Machine-learning estimates, not calculations

the Cmcm YBO$_{3}$ (100)/I$\bar{4}$3d Sc$_{4}$C$_{3}$ (110) interface was studied in surrogate r²SCAN+rVV10, where its work of separation equals 2.18 J/m².

Within surrogate r²SCAN+rVV10, P63/mmc Ti(10-10) on Fddd TiSi2(111) is found to have a work of separation of 4.03 J/m².

Within surrogate r²SCAN+rVV10, the Cmce KO (010)/Fm$\bar{3}$m NaI (100) interface is found to have a work of separation of 0.41 J/m².

the F$\bar{4}$3m CuBr (110)/Fd$\bar{3}$m La$_{2}$Hf$_{2}$O$_{7}$ (110) interface was studied in surrogate r²SCAN+rVV10, where its work of separation equals 0.48 J/m².

the Fm$\bar{3}$m Ag (111)/Fm$\bar{3}$m Li$_{3}$Sb (100) interface was studied in surrogate r²SCAN+rVV10 (remark: this method failed a lab check: work of separation), where its work of separation equals 1.05 J/m².

Within surrogate r²SCAN+rVV10, the I4/mcm CuAl$_{2}$ (110)/R$\bar{3}$ ZnPdF$_{6}$ (0001) interface (remark: this method failed a lab check: work of separation) is found to have a work of separation of 7.18 J/m².

Within surrogate r²SCAN+rVV10, Mo$_{2}$B (101) (CuAl2 type) with a La (001) overlayer (remark: this method has passed no lab check, and failed one on pairs that react) is found to have a work of separation of 3.23 J/m².

Within surrogate r²SCAN+rVV10, the P4/mmm MnPd (110)/I4/mmm Ba$_{2}$ZrO$_{4}$ (001) interface (remark: this method failed a lab check: work of separation) is found to have a work of separation of 1.03 J/m².

Within surrogate r²SCAN+rVV10, the P$\bar{4}$3m Cu$_{3}$NbSe$_{4}$ (100)/P$\bar{4}$m2 Ga$_{2}$AsP (001) [zincblende (100)] interface is found to have a work of separation of 0.89 J/m².

the Pnma IrGe (101)/Cmcm SrSn (010) interface was studied in surrogate r²SCAN+rVV10, where its work of separation equals 1.61 J/m².

Within surrogate r²SCAN+rVV10, the P$\bar{3}$1c Ti$_{6}$O (0001)/P$\bar{3}$1m Ta$_{2}$N (0001) interface is found to have a work of separation of 6.56 J/m².

Within surrogate r²SCAN+rVV10, Cmcm NiB(110) on Fm-3m Rb2PtCl6(110) (remark: this method failed a lab check: work of separation) is found to have a work of separation of 0.61 J/m².

the Fddd TiSi$_{2}$ (010)/P6$_{3}$/mmc Mg (10$\bar{1}$1) interface was studied in surrogate r²SCAN+rVV10, where its work of separation equals 1.78 J/m².

Within surrogate r²SCAN+rVV10, P4/nmm Ba2OTe(001) on Pnma SrIn2O4(001) is found to have a work of separation of 0.79 J/m².

the R$\bar{3}$m PtTe (0001)/Cmcm HfTe$_{5}$ (010) interface was studied in surrogate r²SCAN+rVV10, where its work of separation equals 0.31 J/m².

Within surrogate r²SCAN+rVV10, Pnma Ru2Si(010) on F-43m GaP(110) (remark: this method failed a lab check: work of separation) is found to have a work of separation of 2.79 J/m².